# ML estimates for possibly hypothetical materials

We ran ML-r²SCAN+rVV10 on monoclinic Bi$_{5}$Na$_{5}$C$_{2}$O$_{13}$ [P2$_{1}$, monoclinic] and found that its ΔH$_{f}$ is -1.57 eV per atom. We ran ML-DFT (r2SCAN) on tetragonal Mn$_{2}$Tl$_{4}$Mo$_{3}$H$_{3}$Pd$_{11}$ [P4/mmm, tetragonal] and found that its ΔH$_{f}$ is -0.17 eV per atom. We ran ML-DFT (r2SCAN) on triclinic PtSrSeO$_{6}$ [P-1, triclinic] and found that its ΔH$_{f}$ is -1.32 eV per atom. When Ag6Sb4P2Se7 [P1] is calculated with ML-r²SCAN+rVV10, the ΔH$_{f}$ is -0.11 eV per atom. We ran ML-DFT (r2SCAN) on hexagonal In$_{5}$ScS$_{9}$ [P6$_{3}$cm, hexagonal] and found that its ΔH$_{f}$ is -0.97 eV per atom. We ran ML-DFT (r2SCAN) on tetragonal CaSeO$_{4}$ [I4$_{1}$/a, tetragonal] and found that its ΔH$_{f}$ is -1.80 eV per atom. When monoclinic Ce$_{3}$CO$_{4}$ [C2/m, monoclinic] is calculated with ML-r²SCAN+rVV10, the ΔH$_{f}$ is -3.03 eV per atom. We ran ML-r²SCAN+rVV10 on tetragonal ZnHg$_{2}$TeSe$_{2}$ [I-4m2, tetragonal] and found that its ΔH$_{f}$ is -0.36 eV per atom. We ran ML-r²SCAN+rVV10 on monoclinic ordered Hf$_{3}$Sc$_{1.5}$Al$_{0.5}$N$_{6}$ [Pm, monoclinic] and found that its ΔH$_{f}$ is -1.95 eV per atom. We ran ML-DFT (r2SCAN) on orthorhombic AlPd$_{2}$Ta [C222, orthorhombic] and found that its ΔH$_{f}$ is -0.53 eV per atom. We ran ML-r²SCAN+rVV10 on monoclinic GaSc$_{2}$O$_{4}$ [C2/c, monoclinic] and found that its ΔH$_{f}$ is -3.22 eV per atom. When monoclinic Sn$_{3}$PtS$_{5}$ [C2/c, monoclinic] is calculated with ML-r²SCAN+rVV10, the ΔH$_{f}$ is -0.48 eV per atom. We ran ML-DFT (r2SCAN) on trigonal Al$_{4}$AgSr$_{2}$Ge$_{3}$ [P3, trigonal] and found that its ΔH$_{f}$ is -0.36 eV per atom. We ran ML-r²SCAN+rVV10 on orthorhombic Ag$_{3}$ICl$_{2}$ [Imm2, orthorhombic] and found that its ΔH$_{f}$ is -0.49 eV per atom. When triclinic Co$_{2}$N [P-1, triclinic] is calculated with ML-DFT (r2SCAN), the ΔH$_{f}$ is 0.17 eV per atom. We ran ML-r²SCAN+rVV10 on Ca2SrPt4Sb3 [P-4m2] and found that its ΔH$_{f}$ is -0.90 eV per atom.